Calculated results with some random noise added

Substitutional Sn on the Hf sublattice next to a F interstitial in baddeleyite-type HfO2 was studied in approximate HSE06 (remark: Sn_Hf–F_i can rearrange into a lower defect; F_i can rearrange into a lower defect), where its binding energy of the -1 complex equals 0.05 eV. Within approximate HSE06, the nearest-neighbour configuration of a single F interstitial and the O_i defect in germanium is found to have a binding energy (positive if they attract) (F_i(+1) + O_i(0) → F_i–O_i(+1)) of 0.46 eV. F on S's site next to F on S's site in 2H-MoS2 was studied in approximate HSE06 (remark: F_S–F_S(+2) has its parts in two layers), where its energy gain upon F_S(+1) + F_S(+1) → F_S–F_S(+2) equals -0.06 eV. Within approximate r2SCAN, N atom at an interstitial site in charge state -1 in ZnTe (zinc-blende) (remark: The final single points moved r2SCAN's barrier by +0.13 eV, so it depends on the k-points, or on which electronic state a run finds) is found to have an activation energy for migration (in all three dimensions) of 1.12 eV. The Zn interstitial [+2] in GaP (zinc-blende) was studied in approximate r2SCAN, where its activation energy for migration (in all three dimensions) equals 0.76 eV. A C atom occupying a Si site paired with F substituting for C in 4H-SiC was studied in approximate HSE06, where its transition level above valence band (0/-1) equals 2.47 eV. Within approximate HSE06, a complex of Se at a site normally held by Si and Se substituting for Si at nearest-neighbour separation in diamond cubic Si in Fd-3m is found to have a +2/+1 thermodynamic level (from VBM) of 1.05 eV. Interstitial Li beside Mn substituting for Ga in hexagonal GaN was studied in approximate HSE06, where its location of ε(+2/+1) above the valence band edge equals 0.46 eV. Within approximate HSE06, a nearest-neighbor pair of a V_Si vacancy and a B atom occupying a Si site in zinc-blende SiGe in F-43m (an ordered alloy) (remark: B_Si–v_Si can rearrange into a lower defect; B_Si(-1) can rearrange into a lower defect) is found to have a neutral-state association energy of 1.22 eV. Within approximate HSE06, germanium replacing an aluminum atom beside carbon at an aluminum site in α-Al2O3 is found to have a thermodynamic +2/+1 level above the valence band of 4.56 eV. An extra, interstitial oxygen atom beside tungsten on the hafnium site in HfZrO4 in Pc (an ordered alloy) was studied in approximate HSE06 (remark: W_Hf–O_i(-5) may not be converged; some electrons of W_Hf–O_i(-5) may be the host's own; some electrons of W_Hf(-3) may be the host's own), where its defect-pair binding energy for W_Hf(-3) + O_i(-2) → W_Hf–O_i(-5) equals 0.39 eV. Within approximate HSE06, a Mg atom occupying a C site paired with O in place of one C atom in diamond is found to have a binding energy, neutral complex from neutral partners of 6.06 eV. Mg on Sn's site in rutile SnO2 in P42/mnm was studied in approximate HSE06, where its 0/-1 thermodynamic level (from VBM) equals 0.91 eV. F in place of one O atom in orthorhombic Si2N2O was studied in approximate HSE06, where its ε(+1/-1) referenced to the valence band edge equals 4.27 eV. Within approximate HSE06, a nearest-neighbor pair of calcium in place of one gallium atom and substitutional beryllium on the gallium sublattice in β-Ga2O3 (remark: the host may rearrange around Be_Ga–Ca_Ga(+1)) is found to have an association energy for Be_Ga(+1) + Ca_Ga(0) → Be_Ga–Ca_Ga(+1) of 0.75 eV. Sr on La's site next to a vacancy of O in rhombohedral perovskite LaAlO3 was studied in approximate HSE06, where its fixed-charge binding energy (q = +1) equals 0.46 eV.